Machine-learning estimates, not calculations

monoclinic HfO2, In on Hf's site next to Mo on Hf's site by ML-HSE06 (remark: shallow levels aren't counted) → +2/+1 level, VBM-referenced 0.15 eV